These calculated values have been blurred a little, so none is exact.

The approximate hybrid DFT (HSE06) value of the migration energy barrier along the [0 1 0] direction for W diffusing interstitially in ordered crystalline GaInO₄Zn (q = +6) (remark: In r2SCAN a form with the displaced host atom further from the guest, or the host further rearranged, lies up to 2.0 eV below the lowest compact form) is about 1.73 eV.
At the approximate DFT (r2SCAN) level, the 2D migration barrier in the (1 0 0) plane for H diffusing interstitially in monoclinic O₂Zr (q = -1) is about 1.6 eV.
The table lists the approximate DFT (r2SCAN) 3D migration energy barrier E_m for vacancy-mediated Ni diffusion on the Pt sublattice in fcc Pt as 1.0 eV.
Q: What is the approximate hybrid DFT (HSE06) 2D migration barrier in the (0 0 1) plane for Mo diffusing interstitially in 4H-CSi (q = 0) (remark: The lowest form's or the saddle's largest moves, in the smaller cell and then in HSE06, add up to over 0.8 Å, so HSE06's value is less sure; If the spin changes on the way, to 2 unpaired electrons, the barrier in r2SCAN could be as low as 3.34 eV)? A: about 3.9 eV.
Here the 3D migration energy barrier E_m for Al diffusing interstitially in rock salt MgO (q = +3) is given by approximate DFT (r2SCAN) as 0.7 eV.
Using approximate hybrid DFT (HSE06), we find that the 3D migration energy barrier E_m for vacancy-mediated N diffusion on the C sublattice in diamond-cubic C (q = -1, unpaired electrons: 2) (remark: If the spin changes on the way, to 0 unpaired electrons, the barrier in r2SCAN could be as low as 5.76 eV; If the spin changes on the way, to 0 unpaired electrons, the barrier in HSE06 could be as low as 6.05 eV, or lower if opposite spins part) is about 6.3 eV.
The entry for Pd diffusing interstitially in wurtzite BeO (q = 0) records the approximate DFT (r2SCAN) 2D migration barrier in the (0 0 1) plane as 0.50 eV.
Q: What is the approximate hybrid DFT (HSE06) migration energy barrier along the [0 1 0] direction for Pd diffusing interstitially in θ-Al₂O₃ (q = +2)? A: 0.6 eV.
The migration energy barrier along the [1 0 0] direction obtained with approximate DFT (r2SCAN) for Mo diffusing interstitially in rutile O₂Sn (q = +3, unpaired electrons: 3) (remark: At the lowest form or the saddle a carrier is only weakly bound, and spreads over much of the supercell; If the spin changes on the way, to 1 unpaired electrons, the barrier in r2SCAN could be as low as 1.38 eV; If the spin changes on the way, to 1 unpaired electrons, the barrier in HSE06 could be as low as 1.51 eV) is about 2.0 eV.
The approximate hybrid DFT (HSE06) number for the 3D migration energy barrier E_m of vacancy-mediated Sc diffusion on the Ga sublattice in zinc blende GaP (q = -3) is 2.09 eV.
Turning to Be migration by the vacancy mechanism in Al2O3 (R-3c, corundum, on Al's site, paired with a vacancy of Al, charge -4) (remark: The guest and the vacancy have formal charges of one sign, so they may repel, and be kept together only by the definition), the approximate hybrid DFT (HSE06) 2D migration barrier in the (0 0 1) plane amounts to 1.7 eV.
Approximate DFT (r2SCAN) predicts the 3D migration energy barrier E_m for Na migration by the interstitial mechanism in CdTe (F-43m, zinc-blende, charge +1) to be 0.2 eV.
